These calculated values have been blurred a little, so none is exact.

At the approximate DFT-HSE06 level, the binding energy (positive if they attract) (between neutral defects) for a silicon atom occupying a hafnium lattice site paired with a hafnium vacancy in baddeleyite-type hafnium oxide (remark: the host may rearrange around Si_Hf–v_Hf(0); Si_Hf–v_Hf can rearrange into a lower defect; the host may rearrange around v_Hf(0)) is 0.84 eV.
The valence offset (film less substrate) obtained with approximate r2SCAN+rVV10 with HSE06 band edges for an AgSbF6(110) (Ia-3)/AlGaAs2(112) (P-4m2) [zincblende (110)] heterostructure is -2.9 eV.
For the hole barrier from the lower sheet into the upper of a W0.5Mo0.5S2/WS2 heterobilayer (remark: this method failed a lab check: barrier for holes), approximate r2SCAN+rVV10 with HSE06 band edges yields 0.1 eV.
Density functional theory with approximate DFT-r2SCAN puts the migration barrier (in all three dimensions) for diffusion of interstitial chromium in tetragonal strontium titanate (I4/mcm, no. 140, 2+ charge state, unpaired electrons: 4) (remark: The search reached its limit of time before it had tried every likely hop, so a lower path is likelier than usual; The lowest form's or the saddle's largest moves, in the smaller cell and then in HSE06, add up to over 0.8 Å, so HSE06's value is less sure) at 1.99 eV.
Entry for the Ge/Si0.25Ge0.75(001) heterojunction with an interfacial Ge or Si atom replaced by Pb (0.79 × 10¹⁴ atoms per square centimeter) (remark: the alloy is an ordered stand-in): approximate DFT-r2SCAN segregation energy (from the interior of Ge) = 0.04 eV.
For the valence offset (film less substrate) for a BaNiF6(11-20) (R-3m)/Sc2O2S(0001) (P6_3/mmc) heterostructure, the approximate r2SCAN+rVV10 with HSE06 band edges value is about -3.60 eV.
Question: For a phosphorus atom occupying a silicon lattice site paired with the oxygen self-interstitial in alpha-quartz silica, what is the binding energy (positive if they attract) (P_Si(+1) + O_i(-2) → P_Si–O_i(-1)) in approximate DFT-r2SCAN? Answer: 2.9 eV.
The approximate DFT-r2SCAN segregation energy (from the interior of Si) for the O interstitial at the interface between Si0.5Ge0.5 and the Si(110) substrate (1.19 × 10¹⁴ atoms per square centimeter) (remark: the alloy is an ordered stand-in) is -0.2 eV.
With exchange and correlation described by approximate HSE06 + spin-orbit coupling, the segregation energy from the bulk for substitutional Ga on Si site 3 of plane 5, with 4 Si nearest neighbors, in wide sample 3 of an amorphous Ti0.50Si0.50 contact to Si is -1.03 eV.
As for Bi on AlP(001) (remark: this method failed a lab check: a barrier's change between two contacts on one III–V crystal; this method failed a lab check: a barrier's change between two nitrides or other such compounds on Si or Ge), the hole barrier with approximate r2SCAN with HSE06 band edges comes out at 1.38 eV.
Approximate HSE06 + spin-orbit coupling puts the electron barrier from the first layer into the second for MgTe0.375Se0.625/CdSe, coherently strained to (001)-oriented GaSb at about -1.13 eV.
System: a beryllium atom occupying a gallium lattice site paired with a carbon atom occupying an arsenic lattice site in zinc blende gallium arsenide; functional: approximate DFT-HSE06; binding energy (positive if they attract) (between neutral defects): -0.6 eV.
Approximate DFT-r2SCAN puts the segregation energy at the deepest site for Y dissolved in Rh at 850 K at -1.54 eV.
